# Output of a DFT surrogate for known or invented materials

Formula & Functional & Remark & Formation energy [eV/atom] \\
\hline
a-GaS (atomic ratio Ga:S = 44:56) & ML-r²SCAN+D3 & a learned potential made the glass & -0.79 \\
amorphous Mg52Si37Ta11 oxynitride with 35% N & ML-r2SCAN meta-GGA & a learned potential made the glass & -2.24 \\
amorphous As63Ta37 oxynitride with 39% N & ML-r2SCAN meta-GGA & a learned potential made the glass & -1.63 \\
a-GaSiSe (atomic ratio Ga:Si:Se = 21:16:63) & ML-r²SCAN+D3 & a learned potential made the glass & -0.48 \\